These calculated values have been blurred a little, so none is exact

| formula | symmetry | system | theory | remark | result |
|---|---|---|---|---|---|
| Si | Fd-3m | +1 state of the Au interstitial, diamond-cubic | approximate r2SCAN | - | migration barrier (in all three dimensions) 0.5 eV |
| BN | F-43m | argon migration by the interstitial mechanism, zinc-blende, charge 0 | approximate HSE06 | - | energy barrier for diffusion (excluding formation) (in all three dimensions) 1.24 eV |
| YF3 | - | Au(i) [+3], orthorhombic | approximate HSE06 | - | rate-limiting migration barrier (in all three dimensions) 1.34 eV |
| InGaZnO4 | P2/m | B migration by the interstitial mechanism, ordered crystalline, charge +3 | approximate r2SCAN | - | activation energy for migration (along [0 1 0]) 1.38 eV |
| Rh | Fm-3m | In_Rh + V_Rh complex, fcc | approximate r2SCAN | - | migration enthalpy (in all three dimensions) 2.23 eV |
| HfO$_{2}$ | #29 | interstitial vanadium diffusion, polar orthorhombic, 5+ charge state | approximate DFT-r2SCAN | - | migration barrier (along [0 0 1]) 1.8 eV |
| WSe2 | P63/mmc | +1 state of Ti_i, bulk 2H, unpaired electrons: 3 | approximate r2SCAN | - | migration barrier (within the (0 0 1) plane) 1.22 eV |
| Ir | - | N atom at an interstitial site, fcc | approximate r2SCAN | - | migration barrier (in all three dimensions) 2.8 eV |
| rock-salt MgO | - | Be(i) [+2] | approximate r2SCAN | - | hopping barrier for long-range diffusion (in all three dimensions) 2.5 eV |
| bcc Nb | - | He_i | approximate r2SCAN | - | migration barrier (in all three dimensions) 0.01 eV |
| zircon, ZrSiO4 | - | interstitial K, q = +1 | approximate r2SCAN | - | long-range migration barrier (along [0 0 1]) 0.4 eV |
| quartz-type GeO2 | - | C interstitial carrying total charge +4 | approximate r2SCAN | r2SCAN's barrier changed by +0.40 eV from the smaller supercell to the larger, so it may not be converged in the cell's size; In r2SCAN a form with the displaced host atom further from the guest, or the host further rearranged, lies up to 0.3 eV below the lowest compact form | diffusion barrier (in all three dimensions) 1.66 eV |
| β-Si3N4 | - | interstitially diffusing Au, q = -1 | approximate HSE06 | - | migration energy (along [0 0 1]) 0.18 eV |
| ZnTe | - | As_Te bound to a nearest-neighbour Te vacancy carrying total charge +1, zinc-blende | approximate r2SCAN | - | migration barrier (in all three dimensions) 2 eV |
| WS2 | P63/mmc | Si in interstitial configuration, q = 0, bulk 2H | approximate r2SCAN | - | energy barrier for diffusion (excluding formation) (within the (0 0 1) plane) 0.27 eV |
| CdTe | F-43m | Au_int in the +1 charge state, zinc-blende | approximate HSE06 | - | migration enthalpy (in all three dimensions) 0.2 eV |
| SrTiO3 | I4/mcm | interstitial In diffusion, tetragonal, charge +3 | approximate r2SCAN | - | kinetic barrier to long-range diffusion (in all three dimensions) 0.53 eV |
| hexagonal La2O3 | - | Sb in interstitial configuration with charge -1 | approximate r2SCAN | - | hopping barrier for long-range diffusion (within the (0 0 1) plane) 0.07 eV |
| zinc-blende GaP | - | +2 state of Mg on interstitial sites | approximate r2SCAN | - | long-range migration barrier (in all three dimensions) 0.63 eV |
| bixbyite In2O3 | - | mobile interstitial Fe in charge state +3, unpaired electrons: 5 | approximate r2SCAN | - | energy barrier for diffusion (excluding formation) (in all three dimensions) 0.93 eV |
| Ga2O3 | C2/m | C migration by the vacancy mechanism, β-phase, on O's site, paired with a vacancy of O, charge 0 | approximate HSE06 | - | activation energy for migration (along [0 1 0]) 2.63 eV |
| CoSi2 | - | Nb(Co) diffusing via V(Co), fluorite-type | approximate r2SCAN | - | energy barrier for diffusion (excluding formation) (in all three dimensions) 2.68 eV |
| litharge-type SnO | - | Ti in interstitial configuration [+2] | approximate r2SCAN | r2SCAN's barrier changed by +0.40 eV from the smaller supercell to the larger, so it may not be converged in the cell's size | rate-limiting migration barrier (within the (0 0 1) plane) 2.46 eV |
| CaF2 | Fm-3m | interstitial P atoms in the -1 charge state, fluorite-type | approximate HSE06 | - | migration barrier (within the (1 1 1) plane) 0.31 eV |